Surrogate-model predictions for possibly hypothetical materials (not simulated directly)

With ML-r²SCAN with HSE06 band edges, we obtain for the WRh3/ZnO(10-10) interface (remark: this method failed a lab check) an E_c − E_F at the interface of 0.1 eV.

Calculations on the Au3Cu/6H-SiC(000-1) interface with ML-r²SCAN with HSE06 band edges (remark: this method failed a lab check) yield an E_c − E_F at the interface of 1.1 eV.